Estimates for ideal, clean interfaces

When C2/m As2Te3(001) on P21/m HfSe3(101) is calculated with estimated r²SCAN+rVV10, the work of separation (WoS) is 0.33 J/m^2.
When the Pbcn W2C(101)/I4/mmm Ba2PbO4(112) interface is calculated with estimated r²SCAN+rVV10 (remark: this method failed a lab check: work of separation), the work of separation (WoS) is 3.57 J/m^2.
When the Fd-3m PrPt2(100)/Fm-3m SnF3(100) interface is calculated with estimated r²SCAN+rVV10 (remark: this method failed a lab check: work of separation), the work of separation (WoS) is 2.69 J/m^2.
When the P4/mmm PdHg(111)/Pbcn FeAl3Si2(001) interface is calculated with estimated r²SCAN+rVV10, the work of separation (WoS) is 3.47 J/m^2.
We ran estimated r²SCAN+rVV10 on the I4/mcm Mo5Ge3(110)/P21/c MoO2(010) interface and found that its work of separation (WoS) is 2.25 J/m^2.
When the P6/mmm TiB2(10-11)/P63/mmc Co(0001) interface is calculated with estimated r²SCAN+rVV10, the work of separation (WoS) is 4.66 J/m^2.
When the Fm-3m Pd(100)/I-42d CuBS2(110) interface is calculated with estimated r²SCAN+rVV10 (remark: this method failed a lab check: work of separation), the work of separation (WoS) is 1.73 J/m^2.
We ran estimated r²SCAN+rVV10 on P63/mmc ScTe(10-10) on R-3m RbLuSe2(0001) (remark: this method failed a lab check: work of separation) and found that its work of separation (WoS) is 0.18 J/m^2.
When the Fm-3m Pd(110)/Imma Ca3GeO(121) interface is calculated with estimated r²SCAN+rVV10 (remark: this method failed a lab check: work of separation), the work of separation (WoS) is 2.9 J/m^2.
We ran estimated r²SCAN+rVV10 on the Fm-3m ZrN(100)/Fm-3m KBr(100) interface (remark: this method failed a lab check: work of separation) and found that its work of separation (WoS) is 0.45 J/m^2.
When the P6/mmm NbAu2(10-11)/I4/mcm Co2B(110) interface is calculated with estimated r²SCAN+rVV10, the work of separation (WoS) is 4.25 J/m^2.
We ran estimated r²SCAN+rVV10 on the Fm-3m Al(100)/C2/m Sr2Ru3O10(10-1) interface and found that its work of separation (WoS) is 3.93 J/m^2.
When the Immm Ti3B4(001)/P213 FeSi(110) interface is calculated with estimated r²SCAN+rVV10 (remark: this method failed a lab check: work of separation), the work of separation (WoS) is 4.02 J/m^2.
When the Fm-3m Al(110)/P4/mbm Ta3B2(100) interface is calculated with estimated r²SCAN+rVV10, the work of separation (WoS) is 4.09 J/m^2.
When the P63/mmc MoTe2(0001)/C2/c ZnSiO3(010) interface is calculated with estimated r²SCAN+rVV10, the work of separation (WoS) is 0.31 J/m^2.
When P-3m1 ZrTe2(0001) on C2/m Y2Si2O7(110) is calculated with estimated r²SCAN+rVV10 (remark: this method failed a lab check: work of separation), the work of separation (WoS) is 0.38 J/m^2.
We ran estimated r²SCAN+rVV10 on the Pm-3m Ni3Si(111)/Im-3m Ta(100) interface and found that its work of separation (WoS) is 4.58 J/m^2.
We ran estimated r²SCAN+rVV10 on Fm-3m Pt(100) on I4/mmm TiAl3(112) and found that its work of separation (WoS) is 5.33 J/m^2.
When the C2/m Sr2Ru3O10(100)/P4/mmm FePt(001) interface is calculated with estimated r²SCAN+rVV10, the work of separation (WoS) is 2.28 J/m^2.
When Im-3m Nb(110) on P63/mcm Zr5Si3(10-10) is calculated with estimated r²SCAN+rVV10, the work of separation (WoS) is 4.5 J/m^2.
When the Fm-3m NiSi2(110)/Pm-3m TiRu(100) interface is calculated with estimated r²SCAN+rVV10, the work of separation (WoS) is 4.25 J/m^2.
We ran estimated r²SCAN+rVV10 on the P63/mmc Re(0001)/P-62m Pd2Si(11-21) interface and found that its work of separation (WoS) is 4.24 J/m^2.
We ran estimated r²SCAN+rVV10 on P4/mmm TiAl(110) on Fm-3m Ag(111) and found that its work of separation (WoS) is 2.39 J/m^2.
When the P4/mbm Nb3Si2(100)/I4/mmm RbAgO(110) interface is calculated with estimated r²SCAN+rVV10 (remark: this method failed a lab check: work of separation), the work of separation (WoS) is 1.75 J/m^2.